ML estimates for known or invented materials (not simulated directly)

[ML-r2SCAN] TiP deposited on InAlP2 (001): interface energy per unit area = 1.02 J/m²
[ML-r2SCAN] TiCo2 deposited on Si (100): interface energy per unit area = 0.38 J/m²
[ML-r2SCAN] TaB on Si(111): interface energy per unit area = 1.83 J/m²
[ML-r2SCAN] GdB6 on SiGe(001): interface energy per unit area = 1.17 J/m²
[ML-r2SCAN] TaPd3 deposited on Ga2AsSb (001): interface energy per unit area = 0.36 J/m²
[ML-r2SCAN] TiIr deposited on 6H-SiC (0001): interface energy per unit area = 1.41 J/m²
[ML-r2SCAN] LaB6 on β-Ga2O3(-201): interface energy per unit area = -1.67 J/m²
[ML-r2SCAN] BeAu deposited on AlP (110): interface energy per unit area = 0.88 J/m²
[ML-r2SCAN] Pt5Ga3 deposited on GaSb (100): interface energy per unit area = 0.32 J/m²
[ML-r2SCAN] YPb2 on c-BN(001): interface energy per unit area = 3.19 J/m²
[ML-r2SCAN] MoNi4 deposited on diamond (110): interface energy per unit area = 3.66 J/m²
[ML-r2SCAN] Y5Sn3 deposited on AlN (10-10): interface energy per unit area = 1.46 J/m²
[ML-r2SCAN] TiSi deposited on ZnO (10-10): interface energy per unit area = -0.36 J/m²
[ML-r2SCAN] ScAu deposited on CdZnTe2 (001): interface energy per unit area = -0.02 J/m²
[ML-r2SCAN] Nb3Ga deposited on β-Ga2O3 (001): interface energy per unit area = 0.45 J/m²
[ML-r2SCAN] LaRh3 deposited on CdSe (000-1): interface energy per unit area = -0.67 J/m²
[ML-r2SCAN] NiGa deposited on GaN (0001): interface energy per unit area = 1.42 J/m²
[ML-r2SCAN] ZrIr3 deposited on N-terminated diamond (100): interface energy per unit area = 3.32 J/m²
[ML-r2SCAN] TiNi3 deposited on In2AsP (110): interface energy per unit area = 0.97 J/m²
[ML-r2SCAN] MgIn deposited on 4H-SiC (000-1): interface energy per unit area = 1.44 J/m²
[ML-r2SCAN] LaH2 deposited on ZnO (000-1): interface energy per unit area = -4.60 J/m²
[ML-r2SCAN] CuGa2 deposited on AlSb (110): interface energy per unit area = 0.69 J/m²
[ML-r2SCAN] Mg3La deposited on CdS (0001): interface energy per unit area = -2.42 J/m²
[ML-r2SCAN] Ta2B on AlP(001): interface energy per unit area = 1.36 J/m²